Surrogate-model predictions

With ML-r2SCAN+rVV10, we obtain for a film of Co2MnSi(110) (Fm-3m) on CdF2(110) (Fm-3m) (remark: this method failed a lab check: work of separation) a work of separation of 1.34 J/m².
With ML-r2SCAN+rVV10, we obtain for a film of Sc3InN(110) (Pm-3m) on CuAl2(211) (I4/mcm) a work of separation of 2.3 J/m².
With ML-r2SCAN+rVV10, we obtain for a film of AcH2(110) (Fm-3m) on NaErS2(10-14) (R-3m) (remark: this method failed a lab check: work of separation) a work of separation of 0.99 J/m².
With ML-r2SCAN+rVV10, we obtain for a film of Pd(110) (Fm-3m) on ZnS(100) (F-43m) (remark: this method failed a lab check: work of separation) a work of separation of 2.45 J/m².